Estimates, from a fitted model

Columns: ML-estimated Debye temperature θ_D [K]; ML-estimated thermal conductivity [W/(m K)]
In₃Pt₂ intermetallic 237 55
C12H4Cl2I2O2N4 202 1.96
In₅ErNi intermetallic 233 45.1
Al₀.₅Ir₀.₅Rh intermetallic 336 37.2
As₀.₁Se₀.₉ 153 0.94
Nb3.17Zn0.83 (Pm-3n) 283 13.9
Nb5SiB2 559 36.4
Sr2Gd(ZnO2)4 382 2.12
Ni₀.₇₂Sn₀.₂₈ intermetallic 340 30.7
BaRh₂Ge₂ (barium rhodium germanide) 261 23.9
SmPdS₂ (samarium palladium sulfide) 272 6.2
Pd₀.₆Pt₀.₄Te₂ (palladium platinum telluride) 207 18.2
CrTlO₂ (chromium thallium oxide) 320 4.63
La₂Zn₅Ge (lanthanum zinc germanide) 296 9.1
Mg₂.₉₉Ce₀.₀₁As₂ (magnesium cerium arsenide) 324 3.58
TiC₂V 914 31.9